Machine-learning estimates for real and hypothetical materials (not simulated directly):

compound & symmetry & functional & result \\
\hline
CrYBaS3 & R3, No. 146 & ML-HSE06, on the structure from r2SCANh & ion-clamped dielectric constant from the HSE06 hybrid functional 7.89 \\
Ag4TeSe5 & P-1 & ML-r2SCAN meta-GGA & optical permittivity ε_opt 15.4 \\
K2AgN3H6 & P42/m, No. 84 & ML-r2SCAN meta-GGA & optical permittivity ε_opt 2.94 \\
ZnBeSe2 & R3m, No. 160 & ML-HSE06 hybrid DFT & optical permittivity ε_opt 5.81 \\
HgCuZnScMg3S7 & Pm, No. 6 & ML-r2SCAN meta-GGA & electronic part of the relative permittivity at the r²SCAN level 5.72 \\
Ga3Sc3Si2O13 & C2/c, No. 15 & ML-r2SCAN meta-GGA & optical permittivity ε_opt 3.57 \\
FeMn2PO6 & R3, No. 146 & ML-r2SCAN+U and HSE06 & optical permittivity ε_opt 4.41 \\
YKP2O7 & C2/c, No. 15 & ML-r2SCAN and HSE06 & optical permittivity ε_opt 2.46 \\
UYLi5B2O10 & P21/c, No. 14 & ML-r2SCAN meta-GGA & electronic part of the relative permittivity at the r²SCAN level 3.23 \\
AgThLiSb2 & P3m1, No. 156 & ML-HSEsol & optical permittivity ε_opt 15.8 \\
Lu2O2Te & Amm2, No. 38 & ML-HSE06 hybrid DFT & optical permittivity ε_opt 6.09 \\
SrMg2Se3 & Immm & ML-HSE06 hybrid DFT & optical permittivity ε_opt 5.35 \\
ZrLi2Rb2S4 & C2/m, No. 12 & ML-r2SCAN meta-GGA & electronic part of the relative permittivity at the r²SCAN level 4.78 \\
SrAl5Se5 & P3, No. 143 & ML-r2SCAN meta-GGA & electronic part of the relative permittivity at the r²SCAN level 6.09 \\
SnCd2Cr3Te12 & P1, No. 1 & ML-r2SCAN meta-GGA & optical permittivity ε_opt 14.6 \\
CsH4F5 & I41/a, No. 88 & ML-HSE06 hybrid DFT & optical permittivity ε_opt 1.86 \\